formula & symmetry & system & method & remark & formation energy with Fermi level at valence band top (charge -1) [eV] \\
\hline
NbRuSb & F$\bar{4}$3m, no. 216 & germanium at the antimony position, at the chemical potential limit most favorable to the defect & ML-r2SCAN with HSE06 band edges & further charges may be stable & 0.94 \\
CuSCN & P63mc & interstitial H, in the growth that favours it most & ML-r2SCAN with HSE06 band edges & further charges may be stable & 2.66 \\